# Machine-learning estimates

Rb4Sr2Br7Cl (P1) by ML-r²SCAN+rVV10 => hole mass 7.5 m_e
triclinic C<sub>13</sub>H<sub>13</sub>F<sub>3</sub>Se<sub>2</sub>O<sub>2</sub> (P-1, no. 2) by ML-r²SCAN+rVV10 => hole mass 7.4 m_e
RbTlSnS3 (Cmcm) by ML-r²SCAN+rVV10 => hole mass 1.02 m_e
orthorhombic RbCu<sub>2</sub>Al<sub>3</sub>O<sub>6</sub> (C222, no. 21) by ML-r2SCAN meta-GGA => hole mass 5.3 m_e
monoclinic PtWO<sub>4</sub> (P2<sub>1</sub>/m, no. 11) by ML-r2SCAN meta-GGA => hole mass 1.21 m_e
CaMgGe2S6 (C2/c) by ML-r2SCAN meta-GGA => hole mass 1.31 m_e
trigonal Ba<sub>3</sub>Si<sub>2</sub>B<sub>6</sub>O<sub>16</sub> (P-3, no. 147) by ML-r²SCAN+rVV10 => hole mass 4.4 m_e
AgGa(SeO4)2 (I-4) by ML-r²SCAN+rVV10 => hole mass 8.3 m_e